Compound, Space group, System, Functional, Remark, Transition level above valence band (+1/0) [eV]
As4 Cd1 Mg2 Sn1 Zn1, No. 144, antisite As on the Zn sublattice (AsZn), ML-HSE06, further charges may be stable, 0.79
Ba1 F2 O5 Te1 W1, No. 14, Cl-on-O substitution (ClO), ML-HSE06, further charges may be stable, 2.98
Al1 In3 Sb4, No. 215, Ni-on-In substitution (NiIn), ML-r2SCAN+rVV10 with HSE06 band edges, further charges may be stable, 0.01
Mg1 O3 S2, No. 62, interstitial O (O_i), ML-HSE06, further charges may be stable, 0.71
NiPdF6, R-3, interstitial F, ML-HSE06, further charges may be stable, 0.61
F5 Hf1 Rb1, No. 64, Sr-on-Rb substitution (SrRb), ML-HSE06, further charges may be stable, 7.98
Ba1 In2 O4, No. 14, Ru in an interstitial position (Ru_i), ML-r2SCAN with HSE06 band edges, further charges may be stable, 2.56
indium sulfide, No. 141, antisite S on the In sublattice (SIn), ML-r2SCAN with HSE06 band edges, further charges may be stable, 1.18
Se1 Te2, No. 186, As-on-Se substitution (AsSe), ML-r2SCAN+rVV10 with HSE06 band edges, further charges may be stable, 0.31
Al3 F12 Li1 Rb2, No. 166, F-site vacancy (VF), ML-HSE06, further charges may be stable, 7.69
cadmium gallium telluride, No. 82, Er-on-Ga substitution (ErGa), ML-r2SCAN+rVV10 with HSE06 band edges, further charges may be stable; 4f levels left out, 0.05
Cs1 I3 K1 Li1, No. 63, antisite Li on the K sublattice (LiK), ML-HSE06, further charges may be stable, 0.58
calcium fluoride, No. 62, O-on-F substitution (OF), ML-DD-RSH-CAM, further charges may be stable, 4.05
indium antimonide, No. 186, Sn-on-In substitution (SnIn), ML-r2SCAN+rVV10 with HSE06 band edges, further charges may be stable, 0.36
As2 Ca2 O5, No. 62, O-site vacancy (VO), ML-r2SCAN with HSE06 band edges, further charges may be stable, 1.72
lithium aluminate, No. 122, Er-on-Li substitution (ErLi), ML-r2SCAN with HSE06 band edges, further charges may be stable; 4f levels left out, 5.98